Compound	Method	Remark	Result
In0.4375Ga0.5625As0.625P0.375/In0.375Al0.5Ga0.125As heterojunction on a (001) GaAs substrate	ML-HSE06 + SOC	this method failed a lab check	valence-band edge of In0.4375Ga0.5625As0.625P0.375 above that of In0.375Al0.5Ga0.125As 0.1 eV
In0.0625Ga0.9375As/GaAs0.8125Sb0.1875 on InP(110)	ML-HSE06 + SOC	this method failed a lab check	valence-band edge of In0.0625Ga0.9375As above that of GaAs0.8125Sb0.1875 -0.1 eV
In0.25Al0.625Ga0.125As/GaAs0.9375P0.0625 heterojunction on a (110) Si0.46875Ge0.53125 substrate	ML-HSE06 + SOC	this method failed a lab check	valence-band edge of In0.25Al0.625Ga0.125As above that of GaAs0.9375P0.0625 -0.2 eV
Al0.75Ga0.25As/Hg0.25Mg0.75S heterojunction on a (001) InP substrate	ML-HSE06 + SOC	this method failed a lab check	valence-band edge of Al0.75Ga0.25As above that of Hg0.25Mg0.75S 1.4 eV
In0.8125Al0.125Ga0.0625As/In0.1875Al0.8125As heterojunction on a (001) In0.625Al0.375As substrate	ML-HSE06 + SOC	this method failed a lab check	valence-band edge of In0.8125Al0.125Ga0.0625As above that of In0.1875Al0.8125As 0.3 eV
AlAs0.6875Sb0.3125/In0.9375Ga0.0625As0.625P0.375 on InP(110)	ML-HSE06 + SOC	this method failed a lab check	valence-band edge of AlAs0.6875Sb0.3125 above that of In0.9375Ga0.0625As0.625P0.375 -0.1 eV
ZnS0.625Se0.0625Te0.3125/In0.25Ga0.75As heterojunction on a (001) GaAs substrate	ML-HSE06 + SOC	this method failed a lab check	valence-band edge of ZnS0.625Se0.0625Te0.3125 above that of In0.25Ga0.75As -0.6 eV
In0.875Ga0.125As/In0.1875Ga0.8125Sb heterojunction on a (110) InP substrate	ML-HSE06 + SOC	this method failed a lab check	valence-band edge of In0.875Ga0.125As above that of In0.1875Ga0.8125Sb -0.8 eV
In0.3125Ga0.6875As0.4375P0.5625/In0.25Al0.75P heterojunction on a (110) GaAs substrate	ML-HSE06 + SOC	this method failed a lab check	valence-band edge of In0.3125Ga0.6875As0.4375P0.5625 above that of In0.25Al0.75P 0.6 eV
In0.8125Al0.0625Ga0.125P/In0.9375Ga0.0625As0.5P0.5 heterojunction on a (001) InP substrate	ML-HSE06 + SOC	this method failed a lab check	valence-band edge of In0.8125Al0.0625Ga0.125P above that of In0.9375Ga0.0625As0.5P0.5 -0.3 eV
Hg0.375Mg0.625Se/Al0.875Ga0.125Sb heterojunction on a (001) In0.25Al0.75As substrate	ML-HSE06 + SOC	this method failed a lab check	valence-band edge of Hg0.375Mg0.625Se above that of Al0.875Ga0.125Sb -1.6 eV
In0.875Al0.125As0.5P0.5/AlAs heterojunction on a (001) In0.1875Ga0.8125As substrate	ML-HSE06 + SOC	this method failed a lab check	valence-band edge of In0.875Al0.125As0.5P0.5 above that of AlAs 0.4 eV
In0.0625Al0.9375Sb/In0.75Al0.25As0.75Sb0.25 heterojunction on a (110) GaSb substrate	ML-HSE06 + SOC	this method failed a lab check	valence-band edge of In0.0625Al0.9375Sb above that of In0.75Al0.25As0.75Sb0.25 0.2 eV
Si0.71875Ge0.28125/Ge on GaAs(110)	ML-HSE06 + SOC	this method failed a lab check	valence-band edge of Si0.71875Ge0.28125 above that of Ge -0.5 eV
Al0.3125Ga0.6875As0.625P0.375/In0.5Al0.3125Ga0.1875P on In0.4375Al0.5625P(001)	ML-HSE06 + SOC	this method failed a lab check	valence-band edge of Al0.3125Ga0.6875As0.625P0.375 above that of In0.5Al0.3125Ga0.1875P 0.4 eV
Al0.1875Ga0.8125As/In0.0625Al0.125Ga0.8125As heterojunction on a (001) GaAs substrate	ML-HSE06 + SOC	this method failed a lab check	valence-band edge of Al0.1875Ga0.8125As above that of In0.0625Al0.125Ga0.8125As -0.1 eV
In0.625Ga0.375As/ZnSe0.4375Te0.5625 heterojunction on a (001) InP substrate	ML-HSE06 + SOC	this method failed a lab check	valence-band edge of In0.625Ga0.375As above that of ZnSe0.4375Te0.5625 0.3 eV
AlP/MgSe heterojunction on a (001) InP substrate	ML-HSE06 + SOC	this method failed a lab check	valence-band edge of AlP above that of MgSe 1.2 eV
In0.25Ga0.75As/Al0.625Ga0.375As0.25Sb0.75 heterojunction on a (001) InP substrate	ML-HSE06 + SOC	this method failed a lab check	valence-band edge of In0.25Ga0.75As above that of Al0.625Ga0.375As0.25Sb0.75 -0.3 eV
In0.25Ga0.75As/In0.0625Al0.375Ga0.5625P heterojunction on a (001) In0.25Al0.75As substrate	ML-HSE06 + SOC	this method failed a lab check	valence-band edge of In0.25Ga0.75As above that of In0.0625Al0.375Ga0.5625P 0.4 eV
In0.625Al0.375As0.5Sb0.5/InP heterojunction on a (001) GaAs0.625Sb0.375 substrate	ML-HSE06 + SOC	this method failed a lab check	valence-band edge of In0.625Al0.375As0.5Sb0.5 above that of InP 0.9 eV
In0.5Al0.5As0.8125Sb0.1875/InP on AlP0.0625Sb0.9375(001)	ML-HSE06 + SOC	this method failed a lab check	valence-band edge of In0.5Al0.5As0.8125Sb0.1875 above that of InP 0.3 eV
In0.875Al0.125As/In0.3125Al0.6875As heterojunction on a (001) InP substrate	ML-HSE06 + SOC	this method failed a lab check	valence-band edge of In0.875Al0.125As above that of In0.3125Al0.6875As 0.3 eV
In0.375Ga0.625As0.25Sb0.75/Al0.25Ga0.75Sb on GaSb(001)	ML-HSE06 + SOC	this method failed a lab check	valence-band edge of In0.375Ga0.625As0.25Sb0.75 above that of Al0.25Ga0.75Sb 0.1 eV